A fitted model's guesses for possibly hypothetical materials (not calculations).

Formula; Symmetry; System; Functional; Remark; Result
tetragonal Al2CdSiAs4; I-4; carriers: holes; ML-HSE06 with spin-orbit coupling where it matters, averaged at 300 K, over all directions; -; average effective mass of holes with the HSE06 hybrid functional 0.49 m_0
amorphous Hf0.75Ti0.15Si0.1O2; -; -; ML-r²SCAN+rVV10; a learned potential made the glass; elastic modulus (E) 137 GPa
P63/mmc BN(0001) on Pm-3m CsCl(110); -; -; ML-r²SCAN+rVV10 with HSE06 band edges; -; VBO (BN − CsCl) -0.04 eV
hexagonal InTa2C; P63/mmc; interchange of one In atom and one Ta atom, charge: 0; ML-DFT (r2SCAN); -; energy required to interchange two atoms on nearby lattice sites 3.69 eV
bilayer TaRhTe4; -; -; ML-r²SCAN+rVV10; this method failed a lab check; separation energy per unit area 0.356 J m⁻²
amorphous Ga0.71Zn0.14Hf0.12Sn0.03O1.505; -; -; ML-r²SCAN+rVV10; a learned potential made the glass; elastic modulus (E) 117 GPa
L21 Co2MnAl(100) on cubic ScF3(100); -; -; ML-r²SCAN+rVV10 with HSE06 band edges; this method failed a lab check; Ec − EF at the interface 2.12 eV
trigonal Bi2Ca2Se5; P-3m1; point defect Ir(Se); ML-hybrid DFT (HSE06); further charges may be stable; acceptor ionization energy (0/-1) 0.46 eV
trigonal GaOF; P3112; -; ML-DFT (r2SCAN); -; shear modulus of elasticity 43.2 GPa
Au(001) on Ti2N(111) (anti-rutile structure); -; -; ML-r²SCAN+rVV10; this method failed a lab check; interface separation energy 2.93 J m⁻²
rhombohedral Mo6ThSe6S2; R-3; neutral point defect V(Se), Se-rich; ML-r²SCAN+rVV10; -; ΔEf 3.58 eV
trigonal CaMg2Sb2(0001)/tetragonal BaSrTi2O6(100) [perovskite (110)] heterojunction; -; -; ML-r²SCAN+rVV10 with HSE06 band edges; -; VBO (CaMg2Sb2 − BaSrTi2O6) 3.37 eV
amorphous Si77Al23 oxynitride with 19% N; -; -; ML-DFT (r2SCAN); a learned potential made the glass; ΔEf -2.52 eV/atom
BaVAs2O8; P21/c; at 300 K; ML-r²SCAN+U; -; monoisotopic lattice thermal conductivity 1.17 W m-1 K-1
triclinic C20H14Cl2N2; P-1; -; ML-hybrid DFT (HSE06); -; predicted energy band gap 2.91 eV
InAs0.9375P0.0625/MgS0.3125Se0.4375Te0.25 on InP(110); -; -; ML-HSE06 + SOC; this method failed a lab check; VBO (InAs0.9375P0.0625 − MgS0.3125Se0.4375Te0.25) 1.40 eV